# Approximate values from a learned model (not first-principles results)

With ML-PBEsol with spin–orbit coupling, we obtain for Zr$_3$TiC$_4$ (Pm-3m) a ρ(300 K) of 19.0 μΩ-cm.